# Predictions of a model fitted to DFT for real and hypothetical materials

At the ML-DFT-r2SCAN level, Cu₉AlHf₆F₄₃ [P3c1] (remark: without LO-TO splitting) shows a highest optical phonon frequency at Γ of 675 cm-1. At the ML-DFT-r2SCAN level, a (101̄) slab of Ti₆Th₉Ge₅O₄₀ [Cm] shows a surface energy per unit area of 1.18 J/m2. At the ML-r2SCAN+rVV10 level, a CaO₂(001) [I4/mmm]/AlSb(110) [F4̄3m] stack, fit 2 (remark: this method failed a lab check) shows an ideal work of separation of 2.09 J/m2. According to ML-r2SCAN on a learned potential's paths, diffusion of interstitial barium in BaBiO₄B [Pnma] (ion charge: 2, path: the easiest) has an activation energy for migration of 0.18 eV. At the ML model of the study of a defect (r2SCAN, against HSE06's band edges, with one trapped carrier's self-interaction removed) level, dysprosium at the lanthanum position in Mo₂LaSbO₉ [C2/c] (remark: further charges may be stable) shows a defect formation energy (DFE) with E_F at the center of the band gap, under defect-favoring growth conditions of 0.46 eV. According to ML-r2SCAN with HSE06 band edges, TaMoN/3C-SiC(100) (remark: this method failed a lab check) has an electron barrier height of 0.46 eV. At the ML model of a dielectric-dependent hybrid + SOC level, the interface of PbSnO₃ with KNb₀.₂₅Sb₀.₇₅O₃, pseudomorphic on NaNbO₃(001) (remark: this method failed a lab check) shows a conduction band lineup (KNb₀.₂₅Sb₀.₇₅O₃ measured from PbSnO₃) of -0.72 eV. At the ML-r2SCAN+rVV10 with HSE06 band edges level, AlInAs₂(100) [P4̄m2] [zincblende (110)] with a RbCl(100) [Fm3̄m] overlayer shows a valence band lineup (RbCl measured from AlInAs₂) of -3.35 eV. At the ML-DFT-r2SCAN level, amorphous Al83Hf17 oxide (remark: a learned potential made the glass) shows a static dielectric constant ε_0 of 10.3. According to ML-r2SCAN+U+rVV10, Mn₃Si₆H₆O₁₉ [C2/m] (at T = 300 K) has an isotopically pure κ_ph of 3.6 W/m-K. At the ML-r2SCAN with HSE06 band edges level, Au2Ga on AlN(000-1) (remark: this method failed a lab check) shows an electron barrier height of 2.95 eV. At the ML-HSE06 + SOC level, the interface of In₀.₁₈₇₅Al₀.₃₇₅Ga₀.₄₃₇₅Sb with In₀.₁₈₇₅Ga₀.₈₁₂₅As₀.₃₇₅Sb₀.₆₂₅, pseudomorphic on Al₀.₀₆₂₅Ga₀.₉₃₇₅Sb(001) (remark: this method failed a lab check) shows a valence band lineup (In₀.₁₈₇₅Al₀.₃₇₅Ga₀.₄₃₇₅Sb measured from In₀.₁₈₇₅Ga₀.₈₁₂₅As₀.₃₇₅Sb₀.₆₂₅) of 0.01 eV. At the ML-r2SCAN and r2SCAN+rVV10 level, C₁₀H₈BiCl₃N₂ [P1̄] shows a static dielectric constant ε_0 of 6.21. According to ML-DFT-r2SCAN, AlTa₂Hf₄C₅ [P6̄2m] has an ω_p of 3.08 eV. At the ML-r2SCAN+rVV10 level, a (21̄1̄3) slab of Sn₂ZnSrO₆ [R3] shows an IP of 5.98 eV. According to ML-DFT-r2SCAN, SmPt4Ag5 [P4/mmm] has a resistivity ρ at 300 K of 7.6 μΩ cm.